Surrogate-model predictions

wurtzite GaN (space group P63mc), Fe at an interstitial site paired with F at an interstitial site at nearest-neighbour distance
functional: estimated HSE06
remark: shallow levels aren't counted
energy of the +2/+1 transition above the valence band top: 0.48 eV

polar orthorhombic HfO2, one Li atom in place of a host Hf atom adjacent to a single K interstitial
functional: estimated HSE06
remark: shallow levels aren't counted
+1/0 level, VBM-referenced: 0.93 eV

α-Al2O3, Ga on Al's site next to interstitial C
functional: ML-estimated HSE06
remark: shallow levels aren't counted
transition level above valence band (-1/-2): 5.5 eV

wurtzite AlN, nearest-neighbour pair of Be on the Al sublattice and Mo at a site normally held by Al
functional: surrogate HSE06
remark: shallow levels aren't counted
position of the +1/0 level above the VBM: 2.44 eV